Compound  Method  Remark  E [GPa]
a-Br55H45 (mass density 2.692 g cm⁻³)  ML-r2SCAN+rVV10  a learned potential made the glass  81
a-Si91O2H7 (mass density 2.735 g cm⁻³)  ML-r2SCAN+rVV10  a learned potential made the glass  142
amorphous Sb46As9Se45  ML-r2SCAN+rVV10  a learned potential made the glass  22.2
amorphous Si58H33N9 at 2.264 g/cm³  ML-r2SCAN+rVV10  a learned potential made the glass  95
amorphous H48B22N22C8 at 2.456 g/cm³  ML-r2SCAN+rVV10  a learned potential made the glass  305
a-(ZrO2)0.592(Al2O3)0.204(Bi2O3)0.204  ML-r2SCAN+rVV10  a learned potential made the glass  99
amorphous Mg48W41Hf11 alloy  ML-r²SCAN  a learned potential made the glass; the modulus is about 15% above a fully relaxed glass's  85
amorphous Fe48Zr16Nb9B27 alloy  ML-r²SCAN  a learned potential made the glass; the modulus is about 15% above a fully relaxed glass's  157
a-(MgO)0.39(SiO2)0.38(ZrO2)0.23  ML-r2SCAN+rVV10  a learned potential made the glass  106
a-ZnO-SnO2-In2O3 (molar ratio 67.7:29.7:2.6)  ML-r2SCAN+rVV10  a learned potential made the glass  108
a-Fe53B44C3  ML-r²SCAN  a learned potential made the glass; the modulus is about 15% above a fully relaxed glass's  238
amorphous Ge35Zr35Ga26Sn4 oxide  ML-r2SCAN+rVV10  a learned potential made the glass  101
a-Sb29C48N17H6 (mass density 2.497 g cm⁻³)  ML-r2SCAN+rVV10  a learned potential made the glass  117
a-(Nb2O5)0.349(SiO2)0.63(B2O3)0.021  ML-r2SCAN+rVV10  a learned potential made the glass  58
a-Ti61Cu10Te29 (mass density 2.402 g cm⁻³)  ML-r2SCAN+rVV10  a learned potential made the glass  88
amorphous C56Fe44 at 2.284 g/cm³  ML-r2SCAN+rVV10  a learned potential made the glass  222
a-B0.47Hf0.33Sr0.2O0.883N0.455  ML-r2SCAN+rVV10  a learned potential made the glass  83
amorphous Hf79Al21 oxynitride with 32% N  ML-r2SCAN+rVV10  a learned potential made the glass  165
amorphous Al85Mo11Fe4 oxide  ML-r2SCAN+rVV10  a learned potential made the glass  146
amorphous Ni56Co26B18 alloy  ML-r²SCAN  a learned potential made the glass; the modulus is about 15% above a fully relaxed glass's  142
amorphous Co47Cr14B39 alloy  ML-r²SCAN  a learned potential made the glass; the modulus is about 15% above a fully relaxed glass's  221
amorphous Co93P3B4  ML-r²SCAN  a learned potential made the glass; the modulus is about 15% above a fully relaxed glass's  156
a-Zr57Co27Cu6N10  ML-r²SCAN  a learned potential made the glass; the modulus is about 15% above a fully relaxed glass's  97
a-Hf15C64H21 (mass density 2.333 g cm⁻³)  ML-r2SCAN+rVV10  a learned potential made the glass  225